ML-r2SCAN gives amorphous P32Ge7S32Te29 (remark: a learned potential made the glass) a low-frequency dielectric constant of 14.1.

ML-r2SCAN predicts that PbMg39O40 in Fmmm has a modulus of rigidity of 121 GPa.

ML-r2SCAN with HSE06 band edges gives the Ni_In defect in ordered In0.5Ga0.5As in R3m (remark: further charges may be stable) a (0/-) level relative to the valence band maximum of 0.25 eV.

ML-r2SCAN+rVV10 with HSE06 band edges gives the S_i defect in FrCs9K3Au3S14 in P-3m1 (remark: further charges may be stable) a (+/0) level relative to the valence band maximum of 0.36 eV.

ML-HSE06 predicts that the Sn_In defect in ordered In0.5Al0.5Sb in R3m (remark: further charges may be stable) has a (+/0) level relative to the valence band maximum of 1.10 eV.

ML-HSE06 gives glassy (TeO2)0.895(La2O3)0.077(Ta2O5)0.028 (remark: a learned potential made the glass) an estimated bandgap with tail states of 3.57 eV.

ML-r2SCAN gives glassy (TiO2)0.907(Nb2O5)0.093 (remark: a learned potential made the glass) a low-frequency dielectric constant of 31.5.

ML-r2SCAN gives Zr15Ni16Sn14Sb2 in I-42m a ΔHf of -0.71 eV atom⁻¹.

ML-r2SCAN+rVV10 predicts that glassy Si7C77H16 (at.%, mass density 2.425 g cm⁻³) (remark: a learned potential made the glass) has a modulus of elasticity of 272 GPa.

ML-r2SCAN gives the Fe_Ac + Ac_Fe antisite pair in AcFeO2F2 in P-4m2 (charge: 0) an E_f (close antisite pair) of 4.12 eV.

an ML model of a learned potential gives glassy As50Se35S15 a ρ of 3.97 g/cc.

ML-r2SCAN predicts that an isolated C solute atom in Sn in I41/amd has a solution energy E_sol (elemental solute reference) of 3.44 eV.

ML-r2SCAN+rVV10 predicts that a (11-20)-oriented surface of Hf2Bi3 in P63/mmc has an E_surf of 0.68 J/m^2.

ML-r2SCAN gives VB2 on InAlP2(110) a specific interface energy γi of 1.60 J/m^2.

ML-r2SCAN gives the CoSn2–AlGaAs2(001) interface a specific interface energy γi of 0.73 J/m^2.

ML-r2SCAN+rVV10 with HSE06 band edges gives I4/mcm AgAuF4(112) on Pm-3m SrTiO3(100) a valence band lineup (AgAuF4 measured from SrTiO3) of -0.39 eV.

ML-r2SCAN gives the Au_Cd + Cd_Au antisite pair in KAuCd3 in I4mm (charge: 0) an E_f (close antisite pair) of 0.14 eV.

ML-r2SCAN with HSE06 band edges predicts that the Vac_O defect in V2MoO8 in Cm (in the growth environment that most promotes this defect) (remark: further charges may be stable) has a defect formation enthalpy with the Fermi energy at midgap of -1.21 eV.

ML-r2SCAN+rVV10 with HSE06 band edges gives single-layer WSi2N4 in contact with Pt(111) (remark: this method failed a lab check) a ΦBn of 1.98 eV.

ML-r2SCAN+rVV10 with HSE06 band edges gives a cubic TmMg(110)/pyroxene-type BiGaO3(001) Schottky contact (remark: this method failed a lab check; 4f levels left out) a ΦBn of 0.40 eV.

ML-r2SCAN gives a (114)-oriented surface of TaGa2 in I41/amd a work function Φ of 4.43 eV.

ML-r2SCAN+rVV10 predicts that Tl3USb3S8 in Cmc21 has an estimated bandgap of 0.67 eV.

ML-r2SCAN gives Ag3Sn4 in R-3m a ΔHf of 0.11 eV atom⁻¹.

ML-r2SCAN predicts that Ca2Ga5Bi in P4/mmm has an estimated bandgap of 0.00 eV.